Neural-network predictions (not first-principles results).

| Crystal | Symmetry | System | Functional | Remark | Result |
|---|---|---|---|---|---|
| Ba2V2O7 | C2/m | - | ML-DFT-r2SCAN | - | lattice vibrational free energy at 50 K 63.6 meV atom⁻¹ |
| Ti5CoPt4 | P4/mmm | - | ML-DFT-r2SCAN | - | DOS(EF) 0.75 per eV per atom |
| Mg3CdSe4 | P-43m, cubic | P incorporated on the Se sublattice (PSe) | ML-r2SCAN+rVV10, against HSE06's band edges | - | depth of the defect's deepest level from the nearer band edge 1.20 eV |
| K3ReBr2Te6 | C2/m, monoclinic | - | ML-DFT-r2SCAN | - | Curie–Weiss temperature -8 K |
| NbAlZn3Co6 | P-62m, hexagonal | - | ML-DFT-r2SCAN | - | modulus of elasticity in tension 174 GPa |
| Pa-3 magnesium ditelluride (100)/C2/m niobium diantimonide (001) | - | - | ML-r2SCAN+rVV10 | - | shortest nearest-neighbor distance across the interface 2.76 Å |
| AsP5 | Cm, monoclinic | O incorporated on the P sublattice (OP), under the most favorable growth conditions for the defect | ML-r2SCAN+rVV10 with HSE06 band edges | further charges may be stable | formation energy at the VBM for charge state 0 2.01 eV |
| TlFeVCl6 | C2 | - | ML-r2SCAN+U+rVV10 | - | energy distance to the next-lowest conduction band with the same spin orientation 0.93 eV |
| ScInN2 | I41/amd, tetragonal | - | ML-DFT-r2SCAN | - | band gap pressure coefficient 20 meV/GPa |
| TiNiRh | Imma, orthorhombic | - | ML-DFT-r2SCAN | - | transport spin polarization 0 % |
| Lu2Pd5Ga3 | Ibam, orthorhombic | - | ML-DFT-r2SCAN | - | λ at the reflectance dip 432 nm |
| Cu2TiO3 | P-1 | - | ML-r2SCAN+U | - | modulus of elasticity in tension 82 GPa |